Estimates, from a fitted model

As a reference point, Cs3Ni2F7 has an ML-estimated Debye temperature of 227 kelvin. Recall: the ML-estimated band gap of DyTiNbO$_6$ (No. 62) is 3.67 eV. In$_4$Sb$_{10.04}$Si$_{1.96}$ has an ML-estimated characteristic Debye temperature of approximately 194 kelvin. Moreover, R-3m ZnGa2Se2S2 has an ML-estimated heat conductivity of 6.6 W/(m K). Re: ML-estimated bandgap of K2Mn0.8Se2Zn0.2
It's 3.1 electron-volts. IIRC the ML-estimated band gap energy of VCuIF is around 2.1 electron-volts. So the ML-estimated atomic volume Ω of HgC$_4$ON$_2$H$_4$Br$_2$ is 14.2 Å³. Hint: Ni$_2$PbAl has an ML-estimated bulk modulus of 120 gigapascals.